# Properties predicted by machine learning for real and hypothetical materials (not simulated directly)

Calculations on Te vacancy in ZnGa2Te4 (I-4) (in the growth that favours it most) with ML-r2SCAN with HSE06 band edges (remark: further charges may be stable) yield a formation energy (EF = Eg/2) of 2.0 eV. With ML-HSE06, we obtain for KBa2VO5 (I4/mcm) a predicted electronic band gap of 3.1 eV. Calculations on MnCoNiRhO6 (Pmm2) with ML-r2SCAN+U yield a compression modulus of 184 GPa. Calculations on a missing In atom in InRhO3 (R-3) with ML-HSE06 (remark: further charges may be stable) yield a charge-state transition level (−1/0) referenced to the VBM of 0.9 eV. Calculations on non-crystalline Si0.62Ta0.25Al0.13O1.794N0.177 with an ML model of a learned potential yield a mass per unit volume of 3.6 g/cm³. With ML-r2SCAN and HSE06, we obtain for KYb(BH4)4 (C2/c) an ε_inf of 2.3. With ML-r2SCAN, we obtain for a dilute Zr solute in Au (Fm-3m) an enthalpy of dissolution of the solute from its elemental form of -1.8 eV. With ML-r2SCAN, we obtain for Mo2S3 (P21/m) a shear elastic modulus of 65 GPa.